Estimated by a model fitted to DFT

With ML-estimated r2SCAN+rVV10, we obtain for face-centered cubic Ni (111) deposited on monoclinic Ni<sub>3</sub>Sn<sub>4</sub> (20-1) a work of separation of 3.11 J/m².
With ML-estimated r2SCAN+rVV10, we obtain for I-4 Ni3P(110) on R-3m Sb(0001) a work of separation of 1.18 J/m².